Estimated by a model fitted to DFT

{"compound": "Pm-3n Mo3Si(111) on Fm-3m PrH2(111)", "method": "surrogate r2SCAN+rVV10", "work of separation [J m-2]": 2.96}
{"compound": "tetragonal MnIr(112)/cubic BP(110)", "method": "surrogate r2SCAN+rVV10", "remark": "this method failed a lab check: work of separation", "work of separation [J m-2]": 2.91}
{"compound": "orthorhombic Ru₂Si(001)/cubic LaPt₂(110)", "method": "surrogate r2SCAN+rVV10", "work of separation [J m-2]": 3.65}
{"compound": "cubic KCl(110)/trigonal BeF₂(10-11)", "method": "surrogate r2SCAN+rVV10", "work of separation [J m-2]": 0.77}
{"compound": "tetragonal Ir₃Si(001)/rhombohedral PtCoO₂(0001)", "method": "surrogate r2SCAN+rVV10", "work of separation [J m-2]": 5.76}
{"compound": "Hf(0001) in contact with BeAl₂O₄(100)", "method": "surrogate r2SCAN+rVV10", "remark": "this method failed a lab check: a work of adhesion's change between two substrates", "work of separation [J m-2]": 2.17}
{"compound": "orthorhombic BaCu₂S₂(100)/trigonal La₂O₃(0001)", "method": "surrogate r2SCAN+rVV10", "work of separation [J m-2]": 1.1}
{"compound": "orthorhombic SrY₂O₄(001)/rhombohedral AlF₃(11-20)", "method": "surrogate r2SCAN+rVV10", "work of separation [J m-2]": 1.57}
{"compound": "orthorhombic CaSO₄(001)/orthorhombic CaH₂(001)", "method": "surrogate r2SCAN+rVV10", "work of separation [J m-2]": 0.43}
{"compound": "hexagonal MoP(10-11)/tetragonal TiSb₂(101)", "method": "surrogate r2SCAN+rVV10", "work of separation [J m-2]": 2.76}
{"compound": "rhombohedral TlBiTe₂(10-14)/cubic KBr(100)", "method": "surrogate r2SCAN+rVV10", "work of separation [J m-2]": 0.38}
{"compound": "hexagonal MoC(10-10)/cubic Ni(110)", "method": "surrogate r2SCAN+rVV10", "work of separation [J m-2]": 4.44}